Output of a DFT surrogate for materials that may not exist (not first-principles results)

hexagonal Pt2B(0001) deposited on orthorhombic InGaN2(100) [wurtzite (11-20)] was studied in ML-r2SCAN+rVV10 (remark: this method failed a lab check), where its ideal work of separation (W_sep) equals 2.60 J/m^2.

cubic YPt3(111) deposited on trigonal La2O2S(0001) was studied in ML-r2SCAN+rVV10 (remark: this method failed a lab check), where its ideal work of separation (W_sep) equals 1.44 J/m^2.